Machine-learning estimates, not calculations

We ran surrogate HSE06 on a nearest-neighbor pair of a V_N vacancy and Y in place of one Ga atom in α-GaN (remark: shallow levels aren't counted) and found that its ε(+1/0) above the valence band maximum is 2.7 eV.

When Se(O) diffusing via V(O) with charge +2 in HfO2 (Pca21) (polar orthorhombic) is calculated with ML-predicted HSE06, the kinetic barrier to long-range diffusion is 1.95 eV.

When the Mg-on-Zr substitution and one In atom in place of a host Zr atom on neighbouring sites in monoclinic ZrO2 is calculated with surrogate HSE06 (remark: shallow levels aren't counted), the ε(-1/-3) measured down from the conduction band edge is 3.48 eV.

When an interstitial Cl atom paired with interstitial Co at nearest-neighbour distance in α-Al2O3 is calculated with ML-estimated HSE06 (remark: shallow levels aren't counted), the transition level below conduction band (0/-1) is 1.02 eV.

When the Ge_Si-Hf_Si complex in sinoite (Si2N2O) is calculated with ML-predicted HSE06, the binding energy for Ge_Si(-2) + Hf_Si(0) → Ge_Si–Hf_Si(-2) is 0.7 eV.

When Mn on the C site next to substitutional O on the C sublattice in 3C-SiC is calculated with ML-predicted HSE06, the pair binding energy (Mn_C(0) + O_C(+2) → Mn_C–O_C(+2)) is 0.56 eV.

We ran estimated HSE06 on Hf on Si's site next to interstitial N in α-quartz SiO2 (remark: shallow levels aren't counted) and found that its +2/+1 ionization level above the VBM is 0.78 eV.

When P on Ga's site next to interstitial N in β-Ga2O3 is calculated with ML-estimated HSE06 (remark: shallow levels aren't counted), the +1/-1 charge-state transition energy above the VBM is 3.92 eV.

When the C vacancy and one Cu atom in an interstitial position on neighbouring sites in diamond is calculated with surrogate HSE06, the energy gain upon v_C(-1) + Cu_i(0) → v_C–Cu_i(-1) is 6.83 eV.

We ran ML-estimated HSE06 on the first-neighbour pair formed by Al on the B sublattice and interstitial F in h-BN (P63/mmc) and found that its binding energy (positive if they attract) (Al_B(0) + F_i(+1) → Al_B–F_i(+1)) is 0.97 eV.

We ran ML-estimated HSE06 on the Zr_Al substitutional defect in the first coordination shell of Sc on the La sublattice in rhombohedral LaAlO3 and found that its defect-pair binding energy for Sc_La(0) + Zr_Al(+1) → Sc_La–Zr_Al(+1) is 0.21 eV.

We ran surrogate HSE06 on Be at an interstitial site paired with Sc substituting for Al at nearest-neighbour distance in wurtzite AlN (remark: shallow levels aren't counted) and found that its depth of the +2/0 level below the CBM is 1.85 eV.

We ran ML-estimated HSE06 on Sc on the Hf sublattice immediately neighbouring the B_Zr substitutional defect in HfZrO4 (Pc) (an ordered alloy) and found that its binding energy (positive if they attract) (Fermi level at the conduction band's bottom) is -0.24 eV.